Estimated by a model fitted to DFT

Compound	Method	Remark	W<sub>sep</sub> [J m⁻²]
tetragonal Sr<sub>4</sub>P<sub>2</sub>O (101)/B1 magnesium oxide (100) interface	ML-r2SCAN+rVV10	-	0.5
tetragonal dimolybdenum boride (211)/cubic silver bromide (100) interface	ML-r2SCAN+rVV10	this method failed a lab check: work of separation	1.6
α-Al (110)/tetragonal AlGaAs<sub>2</sub> (112) [zincblende (110)] interface	ML-r2SCAN+rVV10	this method failed a lab check: work of separation	1.1
monoclinic Ta<sub>2</sub>Te<sub>3</sub> (20-1)/tetragonal tantalum tetratelluride (100) interface	ML-r2SCAN+rVV10	-	0.3
P6/mmm YSi2(10-10) on R-3m MgAl2Se4(0001)	ML-r2SCAN+rVV10	this method failed a lab check: work of separation	0.3
monoclinic Sr<sub>2</sub>Ru<sub>3</sub>O<sub>10</sub> (100)/monoclinic molybdenum dioxide (010) interface	ML-r2SCAN+rVV10	-	0.6
cubic germanium (100)/α-Zn<sub>2</sub>SiO<sub>4</sub> (11-20) interface	ML-r2SCAN+rVV10	-	1.4
monoclinic Ta<sub>2</sub>Se<sub>3</sub> (10-1)/monoclinic niobium diarsenide (20-1) interface	ML-r2SCAN+rVV10	-	0.6